ML estimates for known or invented materials (not calculations):

formula  symmetry  functional  elastic stiffness constant C33 [GPa]
Ge4 Se14 Y5  #1  ML-r2SCAN  57